| crystal | theory | specific interfacial energy [J/m^2] |
|---|---|---|
| TaAl3 on Ga2AsP(110) | ML-r2SCAN | 1.23 |
| palladium silicide/diamond (110) stack | ML-r2SCAN | 4.64 |
| NbRh3/InGaP2 (001) stack | ML-r2SCAN | 0.00 |
| palladium monosilicide/diamond (100) stack | ML-r2SCAN | 3.91 |
| MnCoSi/InGaAs2 (110) stack | ML-r2SCAN | 2.39 |
| LaGa2/Ga2AsSb (001) stack | ML-r2SCAN | 0.14 |
| V3Sb/AlGaN2 (000-1) stack | ML-r2SCAN | 0.86 |
| Nb3Rh/gallium nitride (0001) stack | ML-r2SCAN | 0.77 |
| vanadium digermanide/zinc oxide (10-10) stack | ML-r2SCAN | 1.11 |
| Ti2Pd3 on InP(001) | ML-r2SCAN | -0.01 |
| Hf2Pd/silicon (110) stack, with Pd segregated at the interface | ML-r2SCAN | -0.08 |
| ZrIr2/Ga2AsP (001) stack | ML-r2SCAN | 0.67 |
| Ta5B6/SiGe (110) stack | ML-r2SCAN | 1.52 |
| ScNi5 on AlAs(001) | ML-r2SCAN | 0.42 |
| TiTe on Ga2AsP(110) | ML-r2SCAN | 0.23 |
| iron/aluminum antimonide (110) stack | ML-r2SCAN | 3.38 |
| Er5Si3/silicon (100) stack, with Sr segregated at the interface | ML-r2SCAN | 0.51 |
| tantalum monoboride/germanium (111) stack | ML-r2SCAN | 1.90 |
| ScPd2Ga on AlAs(001) | ML-r2SCAN | 0.50 |
| BaGe on AlN(000-1) | ML-r2SCAN | 1.75 |
| YIn/silicon (100) stack | ML-r2SCAN | 0.01 |
| magnesium diboride/diamond (110) stack | ML-r2SCAN | 3.98 |
| LaPd5/In2AsP (110) stack | ML-r2SCAN | -0.31 |
| YPt2 on O-terminated diamond(001) | ML-r2SCAN | -3.34 |